| Formula | Space group | System | Method | Remark | (0/1+) level relative to the valence band maximum [eV] |
|---|---|---|---|---|---|
| orthorhombic Sr<sub>5</sub>Sn<sub>2</sub>Hg<sub>2</sub>As<sub>9</sub>P | Pbam, no. 55 | Sr-site Pm | ML-DFT-HSE06 | further charges may be stable; 4f levels left out | 0.8 |
| LiAsO2 | Cc | Ho on Li's site | ML-r²SCAN with HSE06 band edges | further charges may be stable; 4f levels left out | 2.8 |
| triclinic ZnTaO<sub>3</sub>F | P-1, no. 2 | F-site Br | ML-DFT-HSE06 | further charges may be stable | 1.3 |
| triclinic Y<sub>2</sub>Lu<sub>3</sub>GaS<sub>9</sub> | P1, no. 1 | S self-interstitial | ML-r²SCAN with HSE06 band edges | further charges may be stable | 0.6 |
| monoclinic As<sub>2</sub>SeS<sub>2</sub> | P2<sub>1</sub>/c, no. 14 | Se-site Br | ML-r²SCAN+rVV10 with HSE06 band edges | further charges may be stable | 1.3 |
| KTlS | Pnma | interstitial Tl | ML-r²SCAN+rVV10 with HSE06 band edges | further charges may be stable | 1.6 |
| Zn2SnTe4 | P32 | Sn vacancy | ML-r²SCAN with HSE06 band edges | further charges may be stable | 0.4 |
| tetragonal Be<sub>2</sub>Si<sub>2</sub>BP<sub>5</sub> | I-4, no. 82 | Si-site Sb | ML-DFT-HSE06 | further charges may be stable | 1.6 |
| monoclinic La<sub>4</sub>Al<sub>2</sub>O<sub>9</sub> | P2<sub>1</sub>/c, no. 14 | Al-site Co | ML-DFT-HSE06 | further charges may be stable | 1.2 |
| orthorhombic SrCaS<sub>2</sub> | Pmmn, no. 59 | S-site Cl | ML-r²SCAN with HSE06 band edges | further charges may be stable | 3.4 |
| orthorhombic CuNiVO<sub>4</sub> | Cmcm, no. 63 | vacant O site | ML-DFT-HSE06 | further charges may be stable | 1.2 |
| cubic CaMn<sub>3</sub>Se<sub>4</sub> | P-43m, no. 215 | Ca-site Y | ML-DFT-HSE06 | further charges may be stable | 2.7 |
| KO4H4F | Pbca | F vacancy | ML-DFT-HSE06 | further charges may be stable | 4.1 |
| cubic HgCd<sub>3</sub>Te<sub>4</sub> | P-43m, no. 215 | Cd self-interstitial | ML-DFT-HSE06 | further charges may be stable | 1.1 |
| cubic Cs<sub>2</sub>AgErBr<sub>6</sub> | Fm-3m, no. 225 | Er on the Ag site | ML-r²SCAN+rVV10 with HSE06 band edges | further charges may be stable; 4f levels left out | 3.6 |
| tetragonal TiO<sub>2</sub> (titanium(IV) oxide) | I4<sub>1</sub>/amd, no. 141 | Ti-site P | ML-r²SCAN with HSE06 band edges | further charges may be stable | 3.6 |
| hexagonal Sr<sub>3</sub>ZrO<sub>5</sub> | P-6m2, no. 187 | vacant O site | ML-DFT-HSE06 | further charges may be stable | 3.8 |
| cubic SrO (strontium monoxide) | Fm-3m, no. 225 | Sr-site Sm | ML-DFT-HSE06 | further charges may be stable; 4f levels left out | 4.8 |
| HfCr2O8 | C2/c | Cr on Hf's site | ML-DFT-HSE06 | further charges may be stable | 0.9 |
| tetragonal CuMg<sub>2</sub>GaSe<sub>4</sub> | I-42m, no. 121 | Ga on the Mg site | ML-r²SCAN with HSE06 band edges | further charges may be stable | 2.1 |
| monoclinic Bi<sub>6</sub>HfO<sub>8</sub>(VO<sub>4</sub>)<sub>2</sub> | C2, no. 5 | Bi-site Pb | ML-r²SCAN with HSE06 band edges | further charges may be stable | 0.9 |
| orthorhombic SiS<sub>2</sub> (silicon(IV) sulfide) | Ibam, no. 72 | vacant S site | ML-DFT-HSE06 | further charges may be stable | 0.2 |
| hexagonal CuInO<sub>2</sub> (copper indium oxide) | P6<sub>3</sub>/mmc, no. 194 | O-site F | ML-DFT-HSE06 | further charges may be stable | 1.6 |
| monoclinic Mg<sub>2</sub>P<sub>2</sub>O<sub>7</sub> (dimagnesium diphosphate) | C2/m, no. 12 | H interstitial | ML-DFT-HSE06 | further charges may be stable | 4.6 |
| ZnSe | P3m1 | Se on Zn's site | ML-r²SCAN with HSE06 band edges | further charges may be stable | 0.6 |
| Ga2Se3 | C2/m | Se vacancy | ML-DD-RSH-CAM | further charges may be stable | 1.0 |
| monoclinic Sr<sub>2</sub>LaScO<sub>5</sub> | P2<sub>1</sub>/c, no. 14 | Sr on the Sc site | ML-DD-RSH-CAM | further charges may be stable | 1.3 |
| orthorhombic AgNiSbS<sub>3</sub> | P2<sub>1</sub>2<sub>1</sub>2<sub>1</sub>, no. 19 | S-site F | ML-DFT-HSE06 | further charges may be stable | 0.7 |
| hexagonal Rb<sub>2</sub>S<sub>2</sub> (dirubidium disulfide) | P-62m, no. 189 | S-site Cl | ML-r²SCAN+rVV10 with HSE06 band edges | further charges may be stable | 0.7 |
| monoclinic BaAl<sub>4</sub>O<sub>7</sub> | C2/c, no. 15 | Ba-site Tm | ML-DFT-HSE06 | further charges may be stable; 4f levels left out | 5.0 |
| orthorhombic BeSiAsP | I2<sub>1</sub>2<sub>1</sub>2<sub>1</sub>, no. 24 | Si-site Al | ML-DFT-HSE06 | further charges may be stable | 0.0 |
| rhombohedral Sc<sub>2</sub>In<sub>2</sub>Ag<sub>3</sub>As<sub>3</sub>F<sub>30</sub> | R-3, no. 148 | vacant F site | ML-DD-RSH-CAM | further charges may be stable | 4.9 |